# Machine-learning estimates

tetragonal Be4 Li1 P3 in I-4m2 | ML-G0W0 with spin-orbit coupling | estimated band gap: 1.67 eV
CuMgGaTe3 in C2221 | ML-G0W0 with spin-orbit coupling | estimated band gap: 1.50 eV
orthorhombic Au1 Ca8 Ni1 Sb6 in Pmc2_1 | ML-HSE | estimated band gap: 0.00 eV
trigonal Ga3 Ge2 O14 Sb1 Sr3 in P321 | ML-DD-r2SCANH with spin-orbit coupling | estimated band gap: 6.56 eV
orthorhombic Ni1 Po2 in Pnnm | ML-G0W0 with spin-orbit coupling | estimated band gap: 0.22 eV
tetragonal Cd1 Hg1 Li4 S8 Sn2 in P-4 | ML-HSE | estimated band gap: 2.93 eV
monoclinic Am1 Na3 Se3 in P2_1/m | ML-HSE | estimated band gap: 0.96 eV
Ba2CdWO6 in C2/m | ML-HSE | estimated band gap: 4.65 eV
monoclinic Cu1 F1 In2 Se3 in Cm | ML-HSE06+D3 | estimated band gap: 1.01 eV
Ba5CaSbO2 in P4/mmm | ML-HSE | estimated band gap: 0.00 eV
Pd4Cu3Sb in Pmma | ML-HSE | estimated band gap: 0.00 eV
tetragonal C2 Nd1 Pa1 in I4_1/amd | ML-HSE (remark: 4f levels left out) | estimated band gap: 0.00 eV
hexagonal Fe1 Hf1 Mn1 N3 in P6_3mc | ML-G0W0 with spin-orbit coupling | estimated band gap: 0.98 eV
LiSbO2 in C2/c | ML-HSE | estimated band gap: 2.84 eV
MgIn2GeN4 in I-42m | ML-evGW0 | estimated band gap: 2.25 eV
Co3ZnB2 in C2/m | ML-HSE | estimated band gap: 0.00 eV
hexagonal As1 Bi1 in P6_3mc | ML-HSE06 with spin-orbit coupling | estimated band gap: 0.00 eV
rhombohedral Co3 Ti2 Zn2 in R-3m | ML-HSE | estimated band gap: 0.00 eV
orthorhombic Cs9 P1 Te3 in Pmmm | ML-G0W0 with spin-orbit coupling | estimated band gap: 1.68 eV
Sc4PbSe3 in I4/mmm | ML-HSE | estimated band gap: 0.00 eV
triclinic Al3 Ga3 O18 Y8 in P-1 | ML-HSE | estimated band gap: 2.49 eV
In3CrS6 in R3 | ML-DD-RSH-CAM with spin-orbit coupling | estimated band gap: 2.25 eV
monoclinic As3 B8 Cu1 F1 H7 in C2/c | ML-HSE | estimated band gap: 2.79 eV
Sr2Zn7HgF20 in P-4 | ML-HSE | estimated band gap: 5.16 eV